Surrogate-model predictions

According to ML-predicted HSE06, S on O's site next to Y on Ge's site in quartz-type GeO2 (remark: shallow levels aren't counted) has a transition level below conduction band (+3/+1) of 3.96 eV.